Properties predicted by machine learning for possibly hypothetical materials (not first-principles results).

* AgScO₂(011̄2) [R3̄m]/lanthanum tantalate (100) [P2₁/c], fit 3: ML-r2SCAN+rVV10 (remark: this method failed a lab check) work of interfacial separation 1.07 J m-2
* amorphous Al₂₂Si₁₅.₉O₅₆.₅N₅.₆: ML-r2SCAN (remark: a learned potential made the glass) formation energy per atom (ΔEf) -2.83 eV/atom
* vanadium nitride (100)/single-layer gallium(II) sulfide: ML-r2SCAN+rVV10 with HSE06 band edges (remark: this method failed a lab check) electron Schottky barrier 0.40 eV
* hexagonal Ac3 Al1 Co1 S7 (P6₃, #173), Al/Co site exchange, charge: 0: ML-r2SCAN antisite pair formation energy (nearby sites) 0.88 eV
* stannite CuZn₂GaS₄(001) surface, from the bulk band edges: ML-r2SCAN ionization energy 4.99 eV
* cubic carborundum (SiC) (F4̄3m, #216), P atom occupying a C lattice site (P(C)): ML-r2SCAN (remark: further charges may be stable) (+1/0) charge transition level above the VBM 2.19 eV
* Sn in the Au matrix (T = 650 K): ML-r2SCAN free energy of grain boundary segregation -0.33 eV
* GdVB4 (P6/mmm), (11-20) surface: ML-r2SCAN surface energy γ 2.50 J m-2
* orthorhombic magnesium ditelluride (MgTe₂) (Pnnm, #58), N atom occupying a Te lattice site (N(Te)): ML-HSE06 (remark: further charges may be stable) (0/−1) charge transition level above the VBM 0.02 eV
* YIr6CeS8 (Pm-3), (321) surface: ML-RPBE H₂O adsorption energy (RPBE) -0.81 eV
* monoclinic Al2 K1 Rb1 Te4 (C2, #5), interstitial Te (Teᵢ): ML-DD-RSH-CAM (remark: further charges may be stable) (+1/0) charge transition level above the VBM 0.74 eV
* BaGaSi2Te6 (P-1): ML-HSE06 estimated energy gap 1.23 eV